Estimated by a model fitted to DFT

formula	space group	case	functional	result
InGaZnO4	P2/m	Y_In-N_i complex, an ordered alloy	estimated HSE06	binding energy with pair and constituents neutral 0.3 eV
wurtzite GaN	P63mc	substitutional Ca on the Ga site next to Cu at an interstitial site	estimated HSE06	binding energy (attraction positive) for Ca_Ga(-1) + Cu_i(+2) → Ca_Ga–Cu_i(+1) 1.43 eV
monoclinic ZrO2	-	O interstitial beside a Cu_i interstitial	surrogate HSE06	neutral-state association energy 3.41 eV
HfO2	Pca21	first-neighbour pair formed by Ni on the Hf sublattice and a single C atom replacing O	surrogate HSE06	binding energy (positive if they attract) (between neutral defects) 5.57 eV
wurtzite AlN	-	La_Al-Te_N complex	surrogate HSE06	binding energy of the pair in charge state 0 0.6 eV
alpha-Al2O3	-	Be on Al's site next to interstitial H	ML-HSE06	neutral-state association energy 6.12 eV
fluorite CaF2	-	1NN complex of Y at a site normally held by Ca with one Se atom in place of a host F atom	ML-HSE06	stabilization energy of the pair in Se_F(+2) + Y_Ca(+1) → Se_F–Y_Ca(+3) -0.75 eV
beta-Si3N4	P63/m	one Nb atom in place of a host Si atom immediately neighbouring a single Lu atom replacing Si	ML-predicted HSE06	charge-conserving binding energy for Lu_Si(-1) + Nb_Si(-1) → Lu_Si–Nb_Si(-2) -0.23 eV
zinc-blende SiGe	F-43m	Al on the Ge site paired with interstitial Fe, an ordered alloy	ML-HSE06	binding energy when E_F lies at the conduction band's bottom 0.2 eV
bixbyite In2O3	-	Mg occupying one In site immediately neighbouring substitutional Be on the In site	estimated HSE06	binding energy with the Fermi level at the conduction band's bottom -0.33 eV
In0.5Ga0.5As, with In and Ga in alternate (001) planes (the real alloy is mostly random)	-	Be on Ga's site next to Hf on In's site	surrogate HSE06	binding energy (positive if they attract) (Fermi level at the valence band's top) 0.26 eV
c-BN	-	fluorine substituting for nitrogen next to a Li_B substitution	ML-estimated HSE06	binding energy in the neutral charge state 9.3 eV
4H-SiC	-	interstitial F with a single Sb atom replacing C as its nearest neighbour	ML-estimated HSE06	energy released by the reaction Sb_C(+1) + F_i(-1) → Sb_C–F_i(0) 0.88 eV
diamond cubic Si	Fd-3m	Sb_Si substitutional defect directly beside the Fe interstitial	ML-estimated HSE06	complex binding energy for total charge +2 -0.4 eV
α-quartz SiO2	-	nearest-neighbor pair of Hf at a Si site and B replacing a Si atom	ML-estimated HSE06	binding energy (positive if they attract) (Fermi level at the conduction band's bottom) 0.3 eV
wurtzite ZnO	-	complex of As on the Zn site and a Zn_i interstitial	surrogate HSE06	binding energy evaluated at the conduction band's bottom 0.5 eV
quartz-type GeO2	-	interstitial Be atom paired with the Mg-on-Ge substitution at nearest-neighbour distance	ML-estimated HSE06	binding energy for Mg_Ge(0) + Be_i(+2) → Mg_Ge–Be_i(+2) 1.19 eV
hafnon, HfSiO4	-	Al_Hf-Re_Si complex	ML-predicted HSE06	binding energy (positive if they attract) (Al_Hf(-1) + Re_Si(+1) → Al_Hf–Re_Si(0)) 0.76 eV
beta-Ga2O3	-	one Ta atom in place of a host Ga atom with a single Al atom replacing Ga as its nearest neighbour	ML-estimated HSE06	defect-pair binding energy for Al_Ga(0) + Ta_Ga(0) → Al_Ga–Ta_Ga(0) 0.02 eV
zinc-blende GaAs	-	nearest-neighbour configuration of the H interstitial and W at a site normally held by Ga	ML-estimated HSE06	binding energy (positive if they attract) (W_Ga(0) + H_i(+1) → W_Ga–H_i(+1)) 1.11 eV